cubic Cs<sub>2</sub>MnGeCl<sub>6</sub> in Fm-3m, #225 by ML-r2SCAN+U+rVV10 -> distance to the next valence band of its spin 0.430 eV